Neural-network predictions for materials that may not exist:

Formula & Theory & Remark & Schottky barrier height for electrons [eV] \\
\hline
film of ditantalum boride (101) on germanium(100) & ML-r²SCAN+rVV10 with HSE06 band edges & this method failed a lab check & 0.56 \\
film of FeCo(110) on silicon triboride (110) & ML-r²SCAN+rVV10 with HSE06 band edges & this method failed a lab check & 0.94 \\